Rough figures, taken from calculations and perturbed at random

Task: estimate the approximate DFT (r2SCAN) result for interstitial Hf diffusion in ordered crystalline InGaZnO₄ (charge state +4) (remark: In r2SCAN a form with the displaced host atom further from the guest, or the host further rearranged, lies up to 0.9 eV below the lowest compact form).
Answer: migration energy (Em) parallel to [0 1 0] 1.6 eV